ML-r²SCAN gives Sn in Mo at 600 K a free energy of grain boundary segregation of -0.9 eV.
ML-r²SCAN gives Cu with O in solid solution (700 K) a free energy of grain boundary segregation of -0.8 eV.
ML-r²SCAN predicts that Ru with Au in solid solution (600 K) has a free energy of grain boundary segregation of -0.7 eV.
ML-r²SCAN gives Cu with H in solid solution (450 K) a free energy of grain boundary segregation of -0.2 eV.
ML-r²SCAN gives Au in Ru at 850 K a free energy of grain boundary segregation of -0.7 eV.
ML-r²SCAN predicts that H in hcp Co at 600 K has a free energy of grain boundary segregation of -0.2 eV.
ML-r²SCAN gives W with I in solid solution (800 K) a free energy of grain boundary segregation of -2.3 eV.
ML-r²SCAN predicts that Al with Zr in solid solution (800 K) has a free energy of grain boundary segregation of -0.4 eV.
ML-r²SCAN gives Cu with Te in solid solution (850 K) a free energy of grain boundary segregation of -0.9 eV.
ML-r²SCAN gives Co with P in solid solution (650 K) a free energy of grain boundary segregation of -0.9 eV.
ML-r²SCAN gives F solute in hcp Co at 600 K a free energy of grain boundary segregation of -1.1 eV.
ML-r²SCAN gives Ni with N in solid solution (550 K) a free energy of grain boundary segregation of -0.9 eV.
ML-r²SCAN gives Al with N in solid solution (850 K) a free energy of grain boundary segregation of -0.3 eV.
ML-r²SCAN gives Ni with Nb in solid solution (450 K) a free energy of grain boundary segregation of -0.6 eV.
ML-r²SCAN gives Si in Ni at 800 K a free energy of grain boundary segregation of -0.4 eV.
ML-r²SCAN predicts that Co with Cd in solid solution (400 K) has a free energy of grain boundary segregation of -0.7 eV.